Machine-learning estimates, not calculations

- Pnnm PtGe2(110) on Fm-3m VH2(110): surrogate r2SCAN+rVV10 ideal work of separation 1.9 J/m²
- P63/mcm Hf5Ge3(10-10) on F-43m AlP(110): surrogate r2SCAN+rVV10 (remark: this method failed a lab check: work of separation) ideal work of separation 2.6 J/m²
- tetragonal Ta2B(101) on a hexagonal Zn(0001) substrate: surrogate r2SCAN+rVV10 ideal work of separation 3.2 J/m²
- hexagonal Mg(0001) on a rhombohedral Sr2NI(11-20) substrate: surrogate r2SCAN+rVV10 (remark: this method failed a lab check: work of separation) ideal work of separation 0.7 J/m²
- cubic RuAl(110) on a hexagonal PdTe(10-10) substrate: surrogate r2SCAN+rVV10 ideal work of separation 2.4 J/m²
- hexagonal Pt2Ge(10-10) on an orthorhombic TiSi(001) substrate: surrogate r2SCAN+rVV10 ideal work of separation 3.8 J/m²
- orthorhombic NbB(111) on a B2 VTc(110) substrate: surrogate r2SCAN+rVV10 ideal work of separation 5.1 J/m²
- tetragonal NbAs(001) on a bcc V(110) substrate: surrogate r2SCAN+rVV10 ideal work of separation 4.9 J/m²
- tetragonal Ta2Si(101) on a hexagonal Nd(0001) substrate: surrogate r2SCAN+rVV10 ideal work of separation 2.9 J/m²
- tetragonal NbAs(001) on a cubic LaH2(111) substrate: surrogate r2SCAN+rVV10 ideal work of separation 2.7 J/m²
- Al(001)/SiO2(001) (α-cristobalite structure) interface: surrogate r2SCAN+rVV10 (remark: this method failed a lab check: a work of adhesion's change between two substrates) ideal work of separation 1.8 J/m²
- tetragonal TiSb2(101) on a tetragonal BaAl2Te4(100) substrate: surrogate r2SCAN+rVV10 (remark: this method failed a lab check: work of separation) ideal work of separation 0.6 J/m²
- hexagonal Ti(10-11) on a hexagonal Cr2AlC(0001) substrate: surrogate r2SCAN+rVV10 ideal work of separation 5 J/m²
- tetragonal Ta2Ni(211) on a cubic MgAu(110) substrate: surrogate r2SCAN+rVV10 ideal work of separation 3 J/m²
- rock-salt PaN(111) on a rock-salt MgO(100) substrate: surrogate r2SCAN+rVV10 (remark: this method failed a lab check: work of separation) ideal work of separation 1.1 J/m²
- CaFe2O4-type SrIn2O4(001) on a scheelite CaWO4(101) substrate: surrogate r2SCAN+rVV10 ideal work of separation 1.1 J/m²